Predictions of a model fitted to DFT for real and hypothetical materials (not simulated directly)

Crystal & Symmetry & Theory & Result \\
\hline
CGeLa$_{2}$Mg & P4/mmm & ML-r2SCAN meta-GGA & wavelength of the dip in reflectivity 561 nm \\
Hf4Sc4Co3Si8Pt & P-1 & ML-r2SCAN meta-GGA & ħω_p,min 1.74 eV \\